Compound, Space group, System, Theory, Remark, Result
TiCoSi, Pnma, (010) surface, ML-r2SCAN, -, work function 4.33 eV
CaGa2As2, P2/m, "Ca vacancy, in the growth that favours it most", ML-r2SCAN with HSE06 band edges, further charges may be stable, formation energy with Fermi level in mid gap -0.13 eV
K (110) on MgO (001), -, -, ML-r2SCAN+rVV10 with HSE06 band edges, -, electron barrier 2.43 eV
"Hg0.375Mg0.625S0.8125Te0.1875/InP heterojunction, strained to Si0.25Ge0.75 (001)", -, -, ML-HSE06 with spin–orbit coupling, this method failed a lab check, hole barrier from the first layer into the second -0.49 eV
"Fe–Co–Pb metallic glass (90 at.% Fe, 6 at.% Co and 4 at.% Pb)", -, -, ML-r2SCAN, a learned potential made the glass, density 7.96 g/cm³
Au2RhBa8Sb, No. 6, -, ML-r2SCAN, -, bulk modulus 17.1 GPa
SnZnTi4Hf18C5 (110), No. 216, -, ML-r2SCAN, -, surface energy 2.15 J/m2
MoSiBe, P-4m2, -, ML-r2SCAN, -, phonon-limited resistivity at 300 K 24.8 μΩ cm